Estimated by a model fitted to DFT

| Crystal | Functional | Work of separation [J/m²] |
|---|---|---|
| film of Pm$\bar{3}$n Cr$_3$Si(110) on Pm$\bar{3}$m NdCd(110) | surrogate r2SCAN+rVV10 | 3.42 |